Estimates, from a fitted model

For each compound: ML-estimated formation enthalpy [eV/atom]; ML-estimated atomic volume [Å³ per atom]
U2GeH4O10 = -2.24, 12.8
Ca2U3Ni4As10 = -0.79, 19.0
UMn2In3Sn4 = -0.20, 22
UH8S8 = -0.44, 17.2
U2GeCl4O10 = -1.87, 19.1
Mn3Th4 = -0.13, 24
PuSiS4 = -1.38, 23
U2GeH4S10 (Fddd) = -0.79, 22